Surrogate-model predictions

| compound | symmetry | case | method | remark | result |
|---|---|---|---|---|---|
| 2H-WS₂ | P6₃/mmc | interstitial oxygen atom next to the tungsten vacancy | estimated HSE06 | shallow levels aren't counted | (-1/-2) level relative to the valence band maximum 0.88 eV |
| h-BN | - | interstitial carbon atom next to niobium incorporated on the boron sublattice | estimated HSE06 | shallow levels aren't counted | (-1/-2) level relative to the valence band maximum 5.04 eV |
| 4H-SiC | - | interstitial chlorine atom next to a native carbon interstitial | surrogate HSE06 | shallow levels aren't counted | (0/-1) level relative to the valence band maximum 2.36 eV |
| tetragonal SrTiO₃ | - | tungsten incorporated on the strontium sublattice next to fluorine incorporated on the oxygen sublattice | ML-estimated HSE06 | shallow levels aren't counted | (+4/+3) level relative to the valence band maximum 2.15 eV |
| theta-Al2O3 | C2/m | F on O's site next to interstitial Li | ML-estimated HSE06 | shallow levels aren't counted | (+2/0) level relative to the valence band maximum 5.08 eV |
| wurtzite GaN | - | sodium incorporated on the gallium sublattice next to arsenic incorporated on the nitrogen sublattice | surrogate HSE06 | shallow levels aren't counted | (-1/-2) level relative to the valence band maximum 2.03 eV |
| rutile SnO₂ | P4₂/mnm | carbon incorporated on the tin sublattice next to silver incorporated on the tin sublattice | ML-estimated HSE06 | shallow levels aren't counted | (+2/+1) level relative to the valence band maximum 0.14 eV |
| ceria (CeO₂) | - | cerium divacancy | ML-estimated HSE06 | shallow levels aren't counted | (-3/-4) level relative to the valence band maximum 1.7 eV |